Estimates, from a fitted model

# ML-estimated bulk modulus [GPa]; ML-estimated Debye temperature [K]; ML-estimated highest phonon frequency [THz]
Cd3Al2Se6 40 200 11
NdFeAsO0.9F0.1 100 320 14
Ca12Y14S33 61 330 10
F (Fm-3m) 4.1 160 32
Ba4P2O9 70 330 31
CdAl 64 240 6.2
ZrMoFe0.96Si0.04 170 340 9.4
dimanganese nitride (Mn2N) 140 490 17
NdPt1.2Lu0.8 90 160 4.9
Fe2.01SnO4.43F1.3H0.7 130 470 41
PbCr3P3O12 90 490 35
Lu5Mo2O12 160 410 24
Ho3.9RuMg1.1 60 210 7.2
CsKMoH4O6 20 230 71
ZnSiCO5 69 470 50
ErHFe 90 310 24
Ta0.03Dy0.97 42 180 4.0
triclinic CuW0.95S0.05O4 (P-1, #2) 130 370 29
AgCr(SiO3)2 140 540 32
CsDy2Cl7 21 170 8.7
Si2Ge3V5.9As0.1O25 55 470 33
tetragonal BVO4 (I-4, #82) 29 450 35
SnH6Br4O3 14 180 83
SrReH9 26 320 62
Ga0.36B5.64As 150 910 30
Ba0.42Sn6.39Sb5.61Pd4 80 230 5.2
Fe0.32Mn0.68 130 440 9.1
PrBe3Sn3P7 77 390 17
CoSF 77 380 16
NdNb3Se6 80 270 8.8
Cr2SnO4 130 410 20
MoCoFeRu 240 440 7.6